Approximate values: calculated results with some random noise added.

Based on approximate r²SCAN+rVV10 with HSE06 band edges, the electron barrier for the copper(001)/tetragonal zirconia-type zirconia(101) interface is estimated at about 1.58 eV.
Next is ZrW2 in contact with SiGe(001) (remark: this method failed its lab check), where approximate r²SCAN with HSE06 band edges puts the electron barrier at about 0.59 eV.
For scandium in contact with zinc telluride (001) (remark: this method failed a lab check: a barrier's change between two contacts on one III–V crystal; this method failed a lab check: a barrier's change between two nitrides or other such compounds on Si or Ge), we find the approximate r²SCAN with HSE06 band edges electron barrier to be about 1.0 eV.
Our approximate r²SCAN with HSE06 band edges estimate of the electron barrier for NbAl3 on 6H-SiC(000-1) (remark: this method failed its lab check) is 1.77 eV.
The table lists the approximate r²SCAN+rVV10 with HSE06 band edges electron barrier for Cmcm TaB(001) on Cmce BaB2Se6(001) (remark: this method failed a lab check: a barrier's change between two metals on one substrate) as about 0.88 eV.
Our approximate r²SCAN+rVV10 with HSE06 band edges estimate of the electron barrier for Fm-3m YH2(111) on P63/mmc InGaO3(0001) (remark: this method failed a lab check: a barrier's change between two metals on one substrate) is about -0.03 eV.
The approximate r²SCAN with HSE06 band edges electron barrier for Ta2Ni in contact with gallium arsenide (110) (remark: this method failed its lab check) is 0.22 eV.
For the osmium(0001)/lanthanum indate (100) interface, approximate r²SCAN+rVV10 with HSE06 band edges gives the electron barrier as about 2.0 eV.
With the approximate r²SCAN with HSE06 band edges functional, the electron barrier for NbO on SiGe(001) (remark: this method failed its lab check) works out to about 0.76 eV.
As for ScGa3 in contact with InGaAs2(001) (remark: this method failed its lab check), the electron barrier with approximate r²SCAN with HSE06 band edges comes out at -0.42 eV.
